Machine-learning estimates, not calculations

| crystal | space group | case | functional | remark | result |
|---|---|---|---|---|---|
| h-BN | P63/mmc | Mo on B's site next to Se on N's site | ML-DFT-HSE06 | - | binding energy (positive if they attract) (Mo_B(-1) + Se_N(0) → Mo_B–Se_N(-1)) 2.4 eV |
| hafnium zirconate | Pc, No. 7 | tungsten–sulfur defect pair (W(Hf)–S(O)), ordered alloy | ML-predicted DFT-HSE06 | - | binding energy (positive if they attract) (Fermi level at mid-gap) 0.8 eV |
| Cu2O | Pn-3m | Nb on Cu's site next to interstitial N | surrogate DFT-HSE06 | - | binding energy (positive if they attract) (between neutral defects) 1.64 eV |
| wurtzite aluminium nitride | - | interstitial oxygen diffusion, 2+ charge state | ML-estimated DFT-r2SCAN | - | migration barrier 2.09 eV |
| monoclinic zirconium oxide | P2₁/c, No. 14 | beryllium–rhenium defect pair (Beᵢ–Re(Zr)) | ML-estimated DFT-HSE06 | - | binding energy (positive if they attract) (Fermi level at mid-gap) -0.26 eV |
| ferroelectric orthorhombic hafnium dioxide | - | magnesium–lutetium defect pair (Mg(Hf)–Lu(Hf)) | ML-predicted DFT-HSE06 | - | binding energy (positive if they attract) (Lu_Hf(0) + Mg_Hf(+1) → Lu_Hf–Mg_Hf(+1)) 0.91 eV |
| cubic boron monoarsenide | F4̄3m, No. 216 | phosphorus–gallium defect pair (P(B)–Ga(B)) | ML-DFT-HSE06 | - | binding energy (positive if they attract) (Ga_B(0) + P_B(+2) → Ga_B–P_B(+2)) 0.02 eV |
| Si | Fd-3m | Ca migration by the vacancy mechanism, diamond-cubic, on Si's site, paired with a vacancy of Si, charge -2 | ML-estimated DFT-r2SCAN | - | migration barrier 2.5 eV |
| zinc blende gallium(III) arsenide | - | cadmium–arsenic defect pair (Cd(Ga)–As(Ga)) | ML-predicted DFT-HSE06 | - | binding energy (positive if they attract) (Fermi level at the conduction band's bottom) 0.1 eV |
| tetragonal strontium titanium oxide | I4/mcm, No. 140 | iron–arsenic defect pair (Feᵢ–As(Ti)) | ML-predicted DFT-HSE06 | shallow levels aren't counted | transition level above valence band (+4/+3) 1.05 eV |
| fluorite calcium difluoride | - | chromium–sodium defect pair (Crᵢ–Na(Ca)) | surrogate DFT-HSE06 | shallow levels aren't counted | transition level above valence band (-1/-2) 9.19 eV |
| cubic zinc(II) selenide | - | carbon–aluminum defect pair (C(Se)–Al(Zn)) | ML-predicted DFT-HSE06 | shallow levels aren't counted | transition level below conduction band (0/-1) 1.84 eV |
| wurtzite zinc(II) oxide | P6₃mc, No. 186 | potassium–aluminum defect pair (Kᵢ–Al(Zn)) | estimated DFT-HSE06 | - | binding energy (positive if they attract) (Fermi level at the valence band's top) -0.52 eV |
| beta-trisilicon tetranitride | - | vacancy–sulfur defect pair (Vac(N)–S(N)) | ML-predicted DFT-HSE06 | - | binding energy (positive if they attract) (S_N(-1) + v_N(-1) → S_N–v_N(-2)) 1.87 eV |
| SnO2 | P42/mnm | Co migration by the interstitial mechanism, rutile, charge +1 | ML-estimated DFT-r2SCAN | - | migration barrier 0.55 eV |
| alpha-gallium(III) nitride | - | lithium–bromine defect pair (Liᵢ–Br(N)) | ML-predicted DFT-HSE06 | - | binding energy (positive if they attract) (Br_N(0) + Li_i(+1) → Br_N–Li_i(+1)) 0.23 eV |
| ordered zinc blende SiGe | - | interstitial beryllium diffusion, neutral charge state | ML-estimated DFT-r2SCAN | - | migration barrier 0.68 eV |
| 4H-carborundum | - | zinc–gallium defect pair (Zn(C)–Ga(C)) | surrogate DFT-HSE06 | shallow levels aren't counted | transition level above valence band (-1/-2) 1.99 eV |
| cubic yttrium(III) oxide | Ia3̄, No. 206 | tantalum–carbon defect pair (Ta(Y)–C(O)) | estimated DFT-HSE06 | shallow levels aren't counted | transition level above valence band (-1/-2) 5.53 eV |
| periclase (magnesia) | - | iron–chlorine defect pair (Fe(Mg)–Cl(O)) | estimated DFT-HSE06 | - | binding energy (positive if they attract) (between neutral defects) 1.57 eV |
| α-quartz SiO2 | P3221 | F on O's site next to Li on Si's site | ML-predicted DFT-HSE06 | - | binding energy (positive if they attract) (Fermi level at the conduction band's bottom) -0.33 eV |
| diamond-cubic carbon | - | interstitial molybdenum diffusion, 2+ charge state | ML-estimated DFT-r2SCAN | - | migration barrier 3.54 eV |
| zircon (ZrSiO₄) | - | hafnium–germanium defect pair (Hf(Zr)–Ge(Zr)) | estimated DFT-HSE06 | - | binding energy (positive if they attract) (between neutral defects) 0.01 eV |
| indium gallium zinc oxide | P2/m, No. 10 | tantalum–cadmium defect pair (Ta(Zn)–Cd(Zn)), ordered alloy | ML-predicted DFT-HSE06 | - | binding energy (positive if they attract) (between neutral defects) 0.14 eV |